Estimates, from a fitted model

# ML-estimated polycrystalline shear modulus [GPa]; ML-estimated formation enthalpy [eV/atom]
CrNb₀.₉₂Sb₀.₀₈O₄ = 99 -2.6
Sn₂Cr₃Pr₃SeS₁₂ = 33.9 -1.3
FeK₃Cl₆ = 8.0 -1.8
CaCS₃ = 16.3 -1.0
FeCrSr₂PO₃ = 61 -2.2
V₀.₉₄Al₀.₀₆ = 46.2 -0.07
tin ditelluride = 14.3 -0.21
Ca2YSbO6 = 79 -3.0